crystal; theory; remark; density (d) [g/cm3]
a-(Ta2O5)0.57(Y2O3)0.43; ML-r2SCAN+rVV10; a learned potential made the glass; 7.05
amorphous Hf91La9 oxynitride with 8% N; ML-r2SCAN+rVV10; a learned potential made the glass; 9.28
a-Sb6Te61Se33; ML-r2SCAN+rVV10; a learned potential made the glass; 5.42
a-(SnO2)0.663(ZrO2)0.197(ZnO)0.104(Ga2O3)0.036; ML-r2SCAN+rVV10; a learned potential made the glass; 6.21
amorphous Zr74Al26 oxynitride with 14% N; ML-r2SCAN+rVV10; a learned potential made the glass; 5.05
amorphous Si38Mo38Nb24 oxide; ML-r2SCAN+rVV10; a learned potential made the glass; 3.58
a-(Bi2O3)0.316(ZrO2)0.529(Sc2O3)0.154; ML-r2SCAN+rVV10; a learned potential made the glass; 6.71
a-Ge57Sb34Te9; ML-r2SCAN+rVV10; a learned potential made the glass; 5.67
amorphous Sn42Al32Zr26 oxide; ML-r2SCAN+rVV10; a learned potential made the glass; 5.41
a-(Y2O3)0.439(TeO2)0.561; ML-r2SCAN+rVV10; a learned potential made the glass; 5.34
a-W27Te42Se31; ML-r2SCAN+rVV10; a learned potential made the glass; 6.76
a-(SnO2)0.8(Al2O3)0.111(ZnO)0.089; ML-r2SCAN+rVV10; a learned potential made the glass; 6.05
a-(SiO2)0.599(Al2O3)0.274(HfO2)0.127; ML-r2SCAN+rVV10; a learned potential made the glass; 3.28
a-(GeO2)0.5(HfO2)0.436(Ga2O3)0.064; ML-r2SCAN+rVV10; a learned potential made the glass; 6.34
amorphous Bi59C41 oxide; ML-r2SCAN+rVV10; a learned potential made the glass; 7.03
amorphous Co59B35Si6; ML-r²SCAN; a learned potential made the glass; 7.57
amorphous Co55Zr26B19; ML-r²SCAN; a learned potential made the glass; 7.67
Ta66Ge34 amorphous alloy; ML-r2SCAN+rVV10; a learned potential made the glass; 13.66
amorphous N42P32Al26 oxide; ML-r2SCAN+rVV10; a learned potential made the glass; 2.93
a-(ZnO)0.734(Ga2O3)0.177(In2O3)0.089; ML-r2SCAN+rVV10; a learned potential made the glass; 5.65
a-Si0.78B0.19Al0.03O0.756N0.756; ML-r2SCAN+rVV10; a learned potential made the glass; 2.58
a-(In2O3)0.942(SnO2)0.058; ML-r2SCAN+rVV10; a learned potential made the glass; 6.90
a-Pb44Mg21Se35; ML-r2SCAN+rVV10; a learned potential made the glass; 6.58
a-(SnO2)0.796(In2O3)0.075(SiO2)0.129; ML-r2SCAN+rVV10; a learned potential made the glass; 6.13
a-Fe77Co4N19; ML-r²SCAN; a learned potential made the glass; 7.31
amorphous Co85B10As5; ML-r²SCAN; a learned potential made the glass; 8.60
a-Mg45Ge10Se15S30; ML-r2SCAN+rVV10; a learned potential made the glass; 3.03
a-In20Si42As38; ML-r2SCAN+rVV10; a learned potential made the glass; 4.62
amorphous In70Si17B13 oxide; ML-r2SCAN+rVV10; a learned potential made the glass; 5.67
a-(Al2O3)0.364(Ga2O3)0.297(SiO2)0.305(Sc2O3)0.034; ML-r2SCAN+rVV10; a learned potential made the glass; 3.69
a-Zr0.86Si0.11Al0.03O1.812N0.116; ML-r2SCAN+rVV10; a learned potential made the glass; 5.13
a-Si0.6B0.29Zr0.11O0.796N0.706; ML-r2SCAN+rVV10; a learned potential made the glass; 2.85